Task: estimate the ML-r2SCAN result for Mn5Fe2SiC5 (P4/mmm).
Answer: absolute spin polarisation at the Fermi level 0.5 %

Task: estimate the ML-r2SCAN result for V4Ga2Fe7SiRh2 (Cmcm, orthorhombic).
Answer: highest plasma frequency ωp in any direction 2.63 eV

Q: What does ML-r2SCAN+rVV10 give for SnP2Cl8F4 (Pm, monoclinic)?
A: The predicted volume deformation potential of the minimum direct band gap is 0.45 eV.

Q: What does ML-r2SCAN give for Ti5MnAl11Ag7 (Fm-3m)?
A: The absorption cross section per unit volume of a small sphere in water from 400 to 700 nm is 13.5 μm²/μm³.

Task: estimate the ML-r2SCAN result for Mg5TaN4 (P2/c, monoclinic).
Answer: mass per unit volume 4.55 g/cm³

Q: What does ML-r2SCAN give for EuB2Se4 (P2_1/c, monoclinic)?
A: The logarithmic volume derivative of the magnetic moment is 0.02.

Task: estimate the ML-r2SCAN+rVV10 result for AgAlP2S6 (P-31c, trigonal) (300 K).
Answer: frequency at which the normalised accumulated lattice thermal conductivity reaches 50% 41.5 cm-1

Task: estimate the ML-r2SCAN+U result for Mn3Cr3W2S16 (P1).
Answer: Poisson coefficient 0.240

Task: estimate the ML-r2SCAN result for Y9Al3Cu2 (P-3m1, trigonal).
Answer: ρλ 30.7 ×10⁻¹⁶ Ω m²

Task: estimate the ML-r2SCAN result for MoNbGe (P-62m).
Answer: resistivity–mean free path product along the best axis 19.3 ×10⁻¹⁶ Ω m²

Task: estimate the ML-r2SCAN and HSE06 result for BaSrHo2Mg3Cu3O11 (R3m, rhombohedral).
Answer: maximum e31,f 0.38 C/m²

Q: What does ML-r2SCAN give for CaRuRhB2 (I-4m2, tetragonal)?
A: The lowest plasmon frequency is 13.6 eV.